Surrogate-model predictions

| Compound | Functional | Remark | Work of separation [J/m²] |
|---|---|---|---|
| WS2 (0001)/CuGaSe2 (101) stack | estimated r2SCAN+rVV10 | - | 0.22 |
| MoSi2 (110)/ZrNi3 (0001) stack | estimated r2SCAN+rVV10 | - | 4.34 |
| BaSiF6 (11-20)/BaGeF6 (11-20) stack | estimated r2SCAN+rVV10 | - | 0.79 |
| YMg (110)/Pt3Ge (211) stack | estimated r2SCAN+rVV10 | - | 4.12 |
| I41/amd YSi2(101) on R-3m Ba2NF(10-14) | estimated r2SCAN+rVV10 | this method failed a lab check: work of separation | 1.27 |
| Ba3As2O8 (0001)/Ba3P2O8 (0001) stack | estimated r2SCAN+rVV10 | - | 1.26 |
| Pnnm FeAs2(010) on R3c BiAlO3(11-20) | estimated r2SCAN+rVV10 | - | 1.17 |
| polar orthorhombic ZrO2 (210)/BaGeF6 (11-20) stack | estimated r2SCAN+rVV10 | - | 0.57 |
| Im-3m Cs(100) on Pm-3m Cu3Au(111) | estimated r2SCAN+rVV10 | - | 1.19 |
| CoSn2 (101)/WC (10-10) stack | estimated r2SCAN+rVV10 | - | 2.42 |
| Pt2Ge (10-10)/Zr2Se (110) stack | estimated r2SCAN+rVV10 | - | 3.93 |
| Ta5N6 (0001)/TbHg (110) stack | estimated r2SCAN+rVV10 | - | 2.71 |
| WC (10-11)/Na2Te (110) stack | estimated r2SCAN+rVV10 | this method failed a lab check: work of separation | 1.09 |
| Ti (10-10)/SrAl4O7 (110) stack | estimated r2SCAN+rVV10 | this method failed a lab check: work of separation | 2.39 |
| Ru (10-10)/GeSe (001) stack | estimated r2SCAN+rVV10 | this method failed a lab check: work of separation | 2.7 |
| BeSe (110)/Gd3NbO7 (100) stack | estimated r2SCAN+rVV10 | - | 1.59 |
| ScPd3 (110)/ScAl3 (100) stack | estimated r2SCAN+rVV10 | - | 4.33 |
| AlGaN2 (100) [wurtzite (11-20)]/Er2O2Se (0001) stack | estimated r2SCAN+rVV10 | - | 1.92 |
| ZrGe (001)/Ca4Bi2O (001) stack | estimated r2SCAN+rVV10 | this method failed a lab check: work of separation | 0.96 |
| Zn(0001) on MoO3(100) (molybdite structure) | estimated r2SCAN+rVV10 | this method failed a lab check: a work of adhesion's change between two substrates | 0.7 |
| CsPbF3 (110)/AlTaO4 (010) stack | estimated r2SCAN+rVV10 | - | 1.05 |
| MoB2 (10-14)/YGa2 (10-11) stack | estimated r2SCAN+rVV10 | - | 2.8 |
| Ce(111) on WSi2(001) (molybdenum disilicide structure) | estimated r2SCAN+rVV10 | this method has passed no lab check, and failed one on pairs that react | 3.35 |
| Pm-3m MgAu(100) on Fm-3m SrS(100) | estimated r2SCAN+rVV10 | this method failed a lab check: work of separation | 0.75 |